| formula | space group | system | functional | remark | result |
|---|---|---|---|---|---|
| TcNiAcO6 | P312 | - | ML-r2SCAN meta-GGA | - | mean lattice thermal conductivity with one isotope of each element at 300 K by the Boltzmann equation in r2SCAN 3.4 W/(m K) |
| Zn2Eu2RaRb2H14 | F-43m | - | ML-r2SCAN meta-GGA | - | predicted band gap 0.25 eV |
| TaRh3Ba3O12 (10-17) surface | R3m | - | ML-r2SCAN meta-GGA | - | surface energy 1.02 J/m2 |
| amorphous Zn78N22 at 2.607 g/cm³ | - | - | ML-r2SCAN+rVV10 | a learned potential made the glass | Young's modulus 123 GPa |
| melt-quenched amorphous HfAlSiOxNy (Hf:Al:Si = 46:36:18, O:N = 21:79) | - | - | ML-r2SCAN+rVV10 | a learned potential made the glass | formation energy -1.85 eV/atom |
| a-Fe0.78Hf0.11B0.11 | - | - | ML-r2SCAN meta-GGA | a learned potential made the glass | formation energy 0.04 eV/atom |
| vacancy-ordered double perovskite HfCs2I6 | - | - | ML-r2SCAN meta-GGA | - | electronic permittivity by r2SCAN 3.88 |
| BZT (Ta2ZnBa3O9) | - | (01-13) slab, from the bulk band edges | ML-r2SCAN meta-GGA | - | ionization energy 6.10 eV |
| ZrLiK3O4 | C2/c | - | ML-r2SCAN meta-GGA | - | energy of formation -2.32 eV/atom |
| amorphous Ga0.8Si0.2O1.6 on Ge | - | - | ML-r2SCAN with hybrid band edges | a learned potential made the glass; this method failed a lab check | electron barrier 0.93 eV |
| RbCs4Br5 | Immm | - | ML-r2SCAN+rVV10 | - | energy of formation -2.03 eV/atom |
| GaRhZn | Pnma | - | ML-r2SCAN meta-GGA | - | shear modulus 45.1 GPa |
| Rh2SrSe4 | Fmm2 | - | ML-r2SCAN meta-GGA | - | shear modulus 23.8 GPa |
| Bi4Pb10O3 (110) surface | I4/mmm | - | ML-r2SCAN meta-GGA | - | work function 3.78 eV |
| AlCaFrF6 (100) surface | Imma | - | ML-r2SCAN+rVV10 | - | surface energy 0.66 J/m2 |
| melt-quenched amorphous Hf0.8Zr0.11Sr0.09O1.91 | - | - | ML-r2SCAN meta-GGA | a learned potential made the glass | static dielectric constant 18.8 |